1. GaInP$_{2}$ in P$\bar{4}$m2, tetragonal, Sn-on-Ga substitution (SnGa): ML-r2SCAN with HSE06 band edges (remark: further charges may be stable) (0/+) donor level above the valence band 1.73 eV